A fitted model's guesses for materials that may not exist:

With ML-r²SCAN with HSE06 band edges, we obtain for Ru₂B₃ in contact with AlN(101̄0) (remark: this method failed a lab check) a Schottky barrier Φ_n of 2.5 eV.
Calculations on Ni₃Si in contact with AlP(001) with ML-r²SCAN with HSE06 band edges (remark: this method failed a lab check) yield a Schottky barrier Φ_n of 0.7 eV.
With ML-r²SCAN with HSE06 band edges, we obtain for Ti₃Ga in contact with c-BN(110) (remark: this method failed a lab check) a Schottky barrier Φ_n of 3.3 eV.
Calculations on AuGa₂ in contact with AlN(101̄0) with ML-r²SCAN with HSE06 band edges (remark: this method failed a lab check) yield a Schottky barrier Φ_n of 2.6 eV.
With ML-r²SCAN with HSE06 band edges, we obtain for Ti₂Cu₃ in contact with 4H-SiC(0001) (remark: this method failed a lab check) a Schottky barrier Φ_n of 1.2 eV.
Calculations on Be4B on ZnO(000-1) with ML-r²SCAN with HSE06 band edges (remark: this method failed a lab check) yield a Schottky barrier Φ_n of -0.2 eV.
Calculations on Ti₃Pt in contact with β-Ga₂O₃(100) with ML-r²SCAN with HSE06 band edges (remark: this method failed a lab check) yield a Schottky barrier Φ_n of 0.1 eV.
Calculations on TaNi₂Ga in contact with SiGe(100) with ML-r²SCAN with HSE06 band edges (remark: this method failed a lab check) yield a Schottky barrier Φ_n of 0.6 eV.